Crystal & Symmetry & System & Functional & Remark & Result \\
\hline
WSn$_5$Zr$_{10}$O$_{32}$ & P4$_2$/m & - & ML-r²SCANh & - & ΔE$_f$ -3.02 eV per atom \\
Mo$_2$NbSe$_4$S$_2$ & R3m & - & ML-HSE06+D3 & - & estimated bandgap energy 0.00 eV \\
a-P$_{0.38}$La$_{0.35}$Hf$_{0.27}$O$_{2.015}$ & - & - & ML-r²SCAN+rVV10 & a learned potential made the glass & mass density 5.61 g/cm³ \\
CuHgBe2GaTe5 & P21 & interstitial H & an ML model of the study of a defect (r²SCAN+rVV10, against HSE06's band edges) & further charges may be stable & E$_f$(defect) at E$_F$ = (E$_V$ + E$_C$)/2 for the most favorable chemical potentials 1.55 eV \\
a-B–H (77 at.% B and 23 at.% H, mass density 1.820 g cm⁻³) & - & - & ML-r²SCAN+rVV10 & a learned potential made the glass & modulus of elasticity 174 GPa \\
InAu$_3$Ag & P4mm & - & ML-DFT (r2SCAN) & - & estimated bandgap energy 0.00 eV \\
Pu$_4$K$_4$Cs$_3$FrF$_{24}$ & P6$_3$/mmc & - & ML-r²SCAN+U & - & effective mass of holes 48 m_0 \\
AgNdGe$_2$S$_6$ & P6$_3$/mcm & sodium substitutional on germanium & an ML model of the study of a defect (r²SCAN, against HSE06's band edges) & further charges may be stable & E$_f$(defect) at E$_F$ = (E$_V$ + E$_C$)/2 for the most favorable chemical potentials 2.19 eV \\